# Surrogate-model predictions for known or invented materials (not first-principles results)

| crystal | symmetry | method | density [g/cm³] |
|---|---|---|---|
| ErZr10ZnCo8Pt3 | Pnma | ML-DFT-r2SCAN | 9.3 |
| Fe₅Ru₇ | #2 | ML-DFT-r2SCAN | 10.5 |